* Cs6SCl [C2/m]: ML-HSE predicted energy gap 0.00 eV
* NiGa2O4 [P-3m1]: ML-GW (G₀W₀@r2SCAN) predicted energy gap 2.61 eV
* lithium borohydride monoammoniate [Pnma]: ML-HSE predicted energy gap 7.62 eV
* CCPS [P21/c]: ML-HSE predicted energy gap 2.30 eV